1. Bi (No. 166), isolated Ru impurity: ML-r2SCAN+rVV10 enthalpy of dissolution of the solute from its elemental form 2.4 eV
2. amorphous As39Se25Ag20Ga16: ML-DFT (r2SCAN) (remark: a learned potential made the glass) static relative permittivity 21